{"formula": "beryllium in nickel at 800 K", "xc": "ML-r2SCAN meta-GGA", "free energy of segregation to grain boundaries [eV]": -0.4}
{"formula": "LiTi₄Fe₂Co₃O₁₆", "sg": "#166", "xc": "ML-r²SCAN+U", "energy of formation [eV/atom]": -2.3}
{"formula": "NaTaO3/SrZrO3 on La0.5Bi0.5Ga0.75Sc0.25O3(001)", "xc": "an ML model of a dielectric-dependent hybrid + SOC", "remark": "this method failed a lab check", "electron barrier from the first layer into the second [eV]": 1.4}
{"formula": "SnBr₂(0001) surface", "sg": "#164", "xc": "ML-r²SCAN+rVV10", "ionization energy [eV]": 6.3}
{"formula": "Pd", "case": "Y as a dilute alloying solute", "xc": "ML-r2SCAN meta-GGA", "heat of solution from its element [eV]": -3.4}
{"formula": "Ag₃HgGe₄Te₄Se₄", "sg": "#188", "xc": "ML-r²SCAN+rVV10", "energy of formation [eV/atom]": -0.1}
{"formula": "amorphous Zr87La13 oxynitride with 6% N", "xc": "ML-r²SCAN+rVV10", "remark": "a learned potential made the glass", "formation energy [eV/atom]": -3.6}
{"formula": "BaSi₂(112) surface", "sg": "#141", "xc": "ML-r2SCAN meta-GGA", "work function [eV]": 3.1}
{"formula": "Ti₃Bi(310) surface", "sg": "#223", "xc": "ML-r2SCAN meta-GGA", "work function [eV]": 3.7}
{"formula": "InCuMg₁₂O₁₄(431) surface", "sg": "#1", "xc": "ML-r2SCAN meta-GGA", "surface energy [J/m2]": 1.0}
{"formula": "tantalum (110) on a MoN-terminated molybdenum mononitride (11−20) substrate", "xc": "ML-r²SCAN+rVV10", "remark": "this method failed a lab check", "work of separation [J/m²]": 4.8}
{"formula": "Cd₃(BO₃)P", "sg": "#194", "case": "300 K", "xc": "ML-r2SCAN meta-GGA", "isotopically pure lattice thermal conductivity [W/(m K)]": 2.8}
{"formula": "Cd3Te2Se", "sg": "Cc", "case": "Y on Cd's site", "xc": "ML-r²SCAN+rVV10 with HSE06 band edges", "remark": "further charges may be stable", "transition level above valence band (+1/0) [eV]": 1.5}
{"formula": "BaIr₄B₄", "sg": "#86", "xc": "ML-r2SCAN meta-GGA", "shear modulus [GPa]": 87}
{"formula": "ordered CdAs₁.₅P₀.₅", "sg": "#15", "xc": "ML-r²SCAN+rVV10", "bulk modulus [GPa]": 55}
{"formula": "MgPdF₆", "sg": "#148", "xc": "ML-r²SCAN+U", "mean electron mass [m_e]": 7}